Mo<sub>6</sub>SrLi<sub>2</sub>Se<sub>6</sub>S<sub>2</sub>(001) slab (P1) by ML-r2SCAN+rVV10 => valence band maximum below the vacuum level 3.8 eV
boron oxide(111) slab (Fd-3m) by ML-r2SCAN+rVV10 => valence band maximum below the vacuum level 8.7 eV